Formula & Space group & Case & Method & Remark & Result \\
\hline
SrP$_3$(BO$_3$)$_4$ & P1 & - & ML-r2SCAN+U & - & m$_h$* 6.5 mₑ \\
crystalline CuTa on amorphous Al2O3 & - & - & ML-DFT-r2SCAN & a learned potential made the glass & work per unit area to separate the interface without relaxation 2.86 J/m^2 \\
1L ZrNCl in contact with TaN(110) & - & - & ML-r2SCAN+rVV10 with HSE06 band edges & this method failed a lab check & n-type SBH -0.21 eV \\
RbCuCl2F & P21/m & - & ML-r2SCAN+rVV10 & - & estimated electronic band gap 1.08 eV \\
junction between In$_x$Al$_{1-x}$P (x = 0.6875) and In$_{0.4375}$Al$_{0.5}$Ga$_{0.0625}$As$_{0.75}$Sb$_{0.25}$, coherently strained to (001)-oriented GaAs$_{0.8125}$Sb$_{0.1875}$ & - & - & ML-HSE06 with spin–orbit coupling & this method failed a lab check & barrier height for holes going from In$_{0.6875}$Al$_{0.3125}$P to In$_{0.4375}$Al$_{0.5}$Ga$_{0.0625}$As$_{0.75}$Sb$_{0.25}$ -0.84 eV \\
AlIn$_3$Ga$_4$P$_8$ & I-42d & point defect Al$_{i}$, in the growth that favours it most & ML-r2SCAN with HSE06 band edges & further charges may be stable & defect formation energy with E$_F$ halfway between the VBM and CBM 3.53 eV \\
Ge$_4$BTeF$_{10}$ & Aea2 & - & ML-r2SCAN+rVV10 & - & m$_h$* 1.40 mₑ \\
melt-quenched amorphous Se-Si-Ge (12 at.% Si and 8 at.% Ge, balance Se) & - & - & ML-r2SCAN+D3 & a learned potential made the glass & estimated bandgap without tail states 1.84 eV \\
Fe4HGa & R-3m & - & ML-DFT-r2SCAN & - & bulk modulus B 154 GPa \\
Ta$_2$Ru$_4$ZnAu & R-3m & (01-15) surface plane & ML-DFT-r2SCAN & - & workfunction 4.47 eV \\
CaNb$_6$AgSn$_2$O$_{21}$ & Fdd2 & - & ML-DFT-r2SCAN & - & estimated electronic band gap 0.51 eV \\
Sr$_2$Al$_2$O$_5$ & P4$_2$/m & point defect Al$_{i}$, in the growth that favours it most & ML-r2SCAN with HSE06 band edges & further charges may be stable & defect formation energy with E$_F$ halfway between the VBM and CBM 1.34 eV \\
MgZn2WN4 & Cmc21 & - & ML-DFT-r2SCAN & - & static relative permittivity 10.9 \\
cubic PbS(110) on top of orthorhombic MgTe$_2$O$_5$(010) & - & - & ML-r2SCAN+rVV10 with HSE06 band edges & - & barrier height for holes going from PbS to MgTe$_2$O$_5$ 1.53 eV \\
Ni3W on amorphous HfO2 & - & - & ML-DFT-r2SCAN & a learned potential made the glass & work per unit area to separate the interface without relaxation 2.01 J/m^2 \\
Ba$_3$Ra$_2$Cr$_5$Te$_5$O$_{30}$ & P-31c & - & ML-r2SCAN and HSE06 & - & clamped-ion dielectric permittivity ε(∞) 3.58 \\
thorium germanate & C2/m & - & ML-DFT-HSE06 & - & estimated electronic band gap 5.59 eV \\
boron nitride & F-43m & point defect Si$_{B}$ & ML-PBE0 & further charges may be stable & E(0/-) - E$_{VBM}$ 5.96 eV \\
MgTa$_2$O$_4$ & Pnnm & - & ML-DFT-r2SCAN & - & electron band mass 1.12 mₑ \\
BaCa$_3$TiN$_4$ & Cm & - & ML-DFT-r2SCAN & without LO-TO splitting & top zone-centre optical mode 707 cm^-1 \\
NiPdZn$_2$ & Fm-3m & (110) surface plane & an ML model of the study of adsorption in HSE06+D4 (starting from r2SCAN's structures) & - & ΔE$_{ads}$ of Cl (HSE06-D4) -1.28 eV \\
Al$_2$SiO$_4$F$_2$ & Pnma & (010) surface plane & ML-DFT-r2SCAN & - & valence band maximum below the vacuum level 9.36 eV \\
Gd2In3Ag3Hg6Te16 & P2 & neutral Te vacancy, Te-rich & ML-r2SCAN+rVV10 & - & defect formation enthalpy ΔH$_f$ 1.18 eV \\
SnIrO$_4$ & P2/m & (10-1) surface plane & ML-r2SCAN+rVV10 & - & surface energy per unit area 1.69 J/m^2 \\